Estimates, from a fitted model

Table. ML-estimated band gap [eV].
LiCaVO4: 3.58
K3VTeO3: 2.23
P42/mnm CsAg5O3: 1.68
Ba2SmTe5Y: 1.27
K6CuTe2O10: 2.46
InSb2BrO4: 2.56
La0.9Nd0.1ZnAsO: 1.46
In0.06Ga0.94As: 1.32
Ca0.4Cd0.6Lu2S4: 2.68
Nd2NiSeO6: 3.15
BaZrSe2.31S0.69: 1.38
RuSi0.74Ge0.26 (P213, no. 198): 0.23
LiTm(SO4)2: 7.66
HfS1.96O0.04: 1.99
Sm3IrO7: 0.66
Yb7S9ClO28: 3.43
Ir0.225Sr0.675Sb0.84Se: 0.80
Cu3NbS3.25Se0.75: 2.43
In6SnGe3Te10S6: 1.22
BaYb3H11: 1.60
Sn0.62Ge0.38S: 1.31
Cs3BAs2 (C2/c, no. 15): 1.90
BaCrSiF9: 4.71
HgBi6O8I4: 2.28